Approximate values from a learned model (not calculations).

* rhombohedral intermetallic BaCu2Ga in R-3m, No. 166, Ba–Cu antisite pair, charge: 0: ML-DFT-r2SCAN formation energy of a pair of neighbouring anti-site defects 3.46 eV
* orthorhombic Ir3Si4(100) on top of tetragonal HfO2(100): ML-r2SCAN+rVV10 (remark: this method failed a lab check) work of interfacial separation 2.13 J m-2
* Mo3Fe on amorphous SiO2: ML-DFT-r2SCAN (remark: a learned potential made the glass; this method failed a lab check) effective workfunction Φ_eff 4.07 eV
* orthorhombic intermetallic Y2ScAg in Imm2, No. 44, Y vacancy hopping, path: the easiest: ML-r2SCAN on a learned potential's paths migration barrier Em 0.60 eV
* CdInPS in R3m, Sn on In's site: ML-r2SCAN+rVV10 with HSE06 band edges (remark: further charges may be stable) E(0/+) - E_VBM 1.56 eV
* La11Mg9Cu2Ni2 in Cm: ML-DFT-r2SCAN plasma frequency ωp 1.77 eV
* Hf12TiN13 in Cmcm: ML-DFT-r2SCAN modulus of elasticity in shear 171 GPa
* hexagonal HfB2(0001) on top of D0a TaNi3(001): ML-r2SCAN+rVV10 (remark: this method failed a lab check) work of interfacial separation 5.47 J m-2
* hexagonal intermetallic PdSn6Bi2 (10-10) surface in P-62m, No. 189: ML-RPBE CO adsorption energy using the revised PBE functional of Hammer, Hansen and Nørskov -0.07 eV
* a-Ta0.48Si0.32La0.2O1.35N0.53: an ML model of a learned potential mass density ρm 6.09 g/cm³
* orthorhombic Al3Mo2Re4Ta2W in Cmcm, No. 63: ML-DFT-r2SCAN modulus of elasticity in shear 131 GPa
* BaBe2FeSbO7 in C2/c: ML-DFT-r2SCAN compression modulus 144 GPa